Estimated by a model fitted to DFT

When substitutional Sc on the Hf sublattice next to Ta replacing a Hf atom in monoclinic HfO2 is calculated with ML-estimated HSE06, the energy released by the reaction Sc_Hf(0) + Ta_Hf(+1) → Sc_Hf–Ta_Hf(+1) is 0.07 eV.

We ran surrogate HSE06 on Sn on Al's site next to W on Al's site in corundum (Al2O3) and found that its binding energy of the pair in charge state -2 is 0.5 eV.

When a complex of an extra, interstitial copper atom and interstitial silicon in c-Si is calculated with ML-predicted HSE06, the reaction energy gain for Cu_i(0) + Si_i(0) → Cu_i–Si_i(0) is 1.43 eV.

When the Cd_Si-Zn_C complex in 4H-SiC (P63mc) is calculated with ML-predicted HSE06, the binding energy associated with Cd_Si(-1) + Zn_C(+1) → Cd_Si–Zn_C(0) is 2.21 eV.

We ran ML-predicted HSE06 on the O-on-N substitution with Br substituting for N as its nearest neighbour in wurtzite GaN (P63mc) and found that its defect-pair binding energy for Br_N(0) + O_N(+1) → Br_N–O_N(+1) is 0.25 eV.